Q: What does ML-r2SCAN give for CuBTeSe in Cc?
A: The CBM effective mass is 0.39 m0.

Q: What does ML-r2SCAN give for ScGaCuMg₃Y₃ in P6̄, No. 174?
A: The G is 30.9 GPa.

Q: What does ML-r2SCAN+rVV10 with HSE06 band edges give for Fd-3m PrMg2(100) on I4/mcm RbN3(001) (remark: this method failed a lab check; 4f levels left out)?
A: The Schottky barrier height for electrons is 1.76 eV.

Q: What does ML-r2SCAN give for a neutral oxygen vacancy defect in Ta₃ZnCs₃KO₁₂ in Amm2, No. 38 (O-rich)?
A: The formation enthalpy is -0.32 eV.

Task: estimate the ML-r2SCAN+rVV10 with HSE06 band edges result for a Rh(111) coating on X2 oxyorthosilicate-structured Y₂SiO₅(001).
Answer: Schottky barrier height for electrons 3.71 eV

Q: What does ML-r2SCAN give for GaBeBO₄ in R3̄, No. 148?
A: The static ε_r is 7.0.

Task: estimate the ML-r2SCAN result for PtPdBa₆ in P3̄1c, No. 163.
Answer: bulk modulus 13.7 GPa

Task: estimate the ML-r2SCAN+rVV10 result for amorphous Y-P-Sc-O (cation ratio Y:P:Sc = 49:34:17) (remark: a learned potential made the glass).
Answer: formation energy relative to the pure elements -3.44 eV atom⁻¹

Task: estimate the ML-r2SCAN+rVV10 with HSE06 band edges result for magnesium on the oxygen site in C₈H₈O₂ in P2₁/c, No. 14 (remark: further charges may be stable).
Answer: transition level ε(0/+) measured from the VBM 1.92 eV

Q: What does ML-HSE06 give for a (011̄2) slab of FeCoY₂O₆ in R3̄, No. 148 (from the bulk band edges)?
A: The VBM depth below vacuum is 5.89 eV.

Q: What does ML-r2SCAN+rVV10 give for an Au₂O₃(100)/Fe(110) junction (remark: this method failed a lab check)?
A: The W_sep is 4.74 J/m^2.

Task: estimate the ML-r2SCAN result for SrNiMoWO8 in P-1 (at 300 K).
Answer: phonon thermal conductivity of the isotopically pure crystal 1.98 W/m-K

Q: What does ML-r2SCAN+rVV10 with HSE06 band edges give for the Cd(0001)–ML SnSe₂ interface (remark: this method failed a lab check)?
A: The Schottky barrier height for electrons is 0.02 eV.

Q: What does ML-HSE06 give for Cs2MoCl6 in Fm-3m?
A: The predicted energy band gap is 1.51 eV.

Task: estimate the ML-r2SCAN+rVV10 result for HgMgF₄ in C2/c, No. 15.
Answer: static ε_r 8.5

Task: estimate the ML-r2SCAN+rVV10 result for amorphous B:H (37 at.% H, density 1.620 g/cm³) (remark: a learned potential made the glass).
Answer: formation energy relative to the pure elements 0.06 eV atom⁻¹